ML-DFT-r2SCAN predicts that Sr2Zn3F10 (space group C2/m) has an optical dielectric constant of 2.3.

ML-r2SCANh predicts that Ga1 O7 Sb1 Sn1 Sr1 (space group Pc, no. 7) has an optical dielectric constant of 3.5.